crystal  space group  case  method  result
Y2Ni5Ti5  P3m1  -  ML-r2SCAN meta-GGA  energy of the lowest plasmon mode 14 eV
Ca8Y  I4/mmm  -  ML-r2SCAN meta-GGA  C11 37 GPa
KRb7Ag4Rh4Br24  P-3m1, #164  -  ML-r2SCAN+rVV10  effective hole mass for density of states calculations 5 m₀
Sc4Ir3Tl  P4/mmm, #123  -  ML-r2SCAN meta-GGA  minimum unscreened plasma energy over polarizations 3.9 eV
Ca3Mg2Co2Sb4  P-3m1, #164  (0001) surface  ML-r2SCAN+rVV10  predicted surface electronic gap 0.3 eV
MnSn2Zn  Pmma, #51  -  ML-r2SCAN meta-GGA  FM stabilisation energy against the most favourable competing order -35 meV per magnetic atom
Sc6RhGa5  Cmmm, #65  -  ML-r2SCAN meta-GGA  reflectance at a wavelength of 450 nm 50 %
C3H6IN3P2  C2/c, #15  -  ML-r2SCAN+rVV10 shifted to the HSE06 gap  energy at which direct absorption first reaches 1 per micrometre 4.3 eV